Surrogate-model predictions

| Compound | Space group | System | Method | Remark | Result |
|---|---|---|---|---|---|
| wurtzite GaN | P63mc | one Li atom in an interstitial position paired with a single Ti atom replacing Ga at nearest-neighbour distance | estimated HSE06 | - | binding energy for E_F pinned at the valence band's top -0.38 eV |
| AlAs | F-43m | vacancy-mediated Ta diffusion, zinc-blende, on Al's site, paired with a vacancy of Al, charge -1 | ML-predicted r2SCAN | - | migration energy 2 eV |
| rutile TiO2 | P42/mnm | C_Ti-Mg_Ti pair | ML-predicted HSE06 | shallow levels aren't counted | transition level below conduction band (0/-2) 2.68 eV |
| 4H-SiC | - | nearest-neighbor pair of substitutional titanium on the silicon sublattice and a bismuth atom occupying a silicon site | estimated HSE06 | - | binding energy with pair and constituents neutral 0.29 eV |
| 2H-WS2 | - | Ba on W's site next to a vacancy of W | ML-estimated HSE06 | shallow levels aren't counted | 0/-1 ionization level above the VBM 0.56 eV |
| alpha-quartz SiO2 | P3221 | nearest-neighbor pair of a N atom at an interstitial site and Mg substituting for Si | surrogate HSE06 | - | neutral binding energy 3.91 eV |
| Hf0.5Zr0.5O2 in hafnia's polar orthorhombic form, with Hf and Zr in alternate (001) planes | - | complex of P replacing a Zr atom and a Si_Zr substitution | ML-predicted HSE06 | shallow levels aren't counted | (+2/+1) level measured from the valence band maximum 0.87 eV |
| C | Fd-3m | interstitial Ga atom, q = +3, diamond-cubic | estimated HSE06 | - | migration barrier 2.38 eV |
| 2H-WSe2 | P63/mmc | extra, interstitial H atom paired with a Li interstitial | ML-estimated HSE06 | - | Fermi-level-dependent binding energy at mid-gap -0.36 eV |
| monoclinic hafnium oxide | P21/c | interstitial vanadium diffusion, +3 charge state | ML-predicted DFT-r2SCAN | - | migration barrier 2.55 eV |
| rhombohedral perovskite LaAlO3 | - | Zn_La substitutional defect immediately neighbouring a vacant O site | surrogate HSE06 | shallow levels aren't counted | energy of the +1/0 transition below the conduction band bottom 1.47 eV |
| BN | F-43m | mobile interstitial Co in charge state +2, zinc-blende | ML-predicted HSE06 | - | migration enthalpy 1.59 eV |
| diamond cubic Si | Fd-3m | C_i defect in the first coordination shell of Ti on the Si sublattice | surrogate HSE06 | - | complex binding energy, Ti_Si(0) + C_i(+1) → Ti_Si–C_i(+1) 0.7 eV |
| monoclinic ZrO2 | - | complex of Mo at a site normally held by Zr and C occupying one O site at nearest-neighbour separation | ML-predicted HSE06 | - | binding energy for E_F pinned at the host's own trapped hole's level -2.14 eV |
| CuAu-I ordered InGaAs2 | P-4m2 | Si-on-In substitution as a nearest neighbour of B at a site normally held by In, an ordered alloy | surrogate HSE06 | - | equilibrium binding energy at the conduction band's bottom -0.14 eV |
| α-Al2O3 | - | interstitial Na beside a F atom occupying an O site | ML-HSE06 | - | binding energy associated with F_O(+1) + Na_i(+1) → F_O–Na_i(+2) -0.39 eV |